Machine-learning estimates, not calculations

Compound & Space group & System & Theory & Remark & Result \\
\hline
monoclinic HfO2 & P21/c & nearest-neighbor pair of an extra, interstitial Fe atom and C at an O site & estimated HSE06 & shallow levels aren't counted & 0/-1 thermodynamic level (from VBM) 3.57 eV \\
InGaZnO4 & P2/m & Sr at a site normally held by Zn as a nearest neighbour of the O interstitial, an ordered alloy & estimated HSE06 & shallow levels aren't counted & transition level above valence band (0/-2) 2.52 eV \\
rutile GeO2 & - & Cl atom occupying an O site paired with a H interstitial & ML-HSE06 & - & binding energy of the complex formed via Cl_O(+1) + H_i(+1) → Cl_O–H_i(+2) -0.22 eV \\
bixbyite In2O3 & - & Si in place of one O atom paired with a H atom at an interstitial site & estimated HSE06 & - & binding energy of the pair in charge state +5 -0.98 eV \\
wurtzite GaN & - & single F atom replacing N in the first coordination shell of the Ti-on-Ga substitution & ML-HSE06 & shallow levels aren't counted & distance of the +2/+1 level below the conduction band 0.93 eV \\
wurtzite ZnO & - & Be substituting for Zn adjacent to one Fe atom in an interstitial position & surrogate HSE06 & shallow levels aren't counted & distance of the +3/+2 level below the conduction band 2.2 eV \\
ZnS & - & N interstitial in the 0 charge state, zinc-blende & ML-estimated r2SCAN & - & migration energy 1.51 eV \\
monoclinic ZrO2 & - & substitutional Cd on the Zr site and Ti occupying one Zr site side by side & ML-estimated HSE06 & shallow levels aren't counted & location of ε(+1/0) above the valence band edge 0.44 eV \\
Cu2O & Pn-3m & Cl interstitial beside Ti substituting for Cu & ML-estimated HSE06 & - & binding energy (positive if they attract) (Fermi level at mid-gap) 1.03 eV \\
diamond (C) & - & complex of an empty C lattice site and F at an interstitial site at nearest-neighbour separation & estimated HSE06 & shallow levels aren't counted & E(+1/0) − E_VBM 0.82 eV \\
periclase (MgO) & - & germanium replacing a magnesium atom paired with a Ni_i interstitial & estimated HSE06 & - & complex binding energy for total charge 0 0.86 eV \\
bulk 2H-WS2 & - & F on the S site paired with Ta substituting for W & estimated HSE06 & - & binding energy (positive if they attract) (Fermi level at mid-gap) 0.9 eV \\